Surrogate-model predictions

* GaN (P63mc), Co migration by the interstitial mechanism, wurtzite, charge +3: ML-estimated DFT-r2SCAN migration barrier 2.14 eV
* zinc-blende ZnSe, Zr_i migration, q=+1: ML-predicted DFT-r2SCAN migration barrier 1.44 eV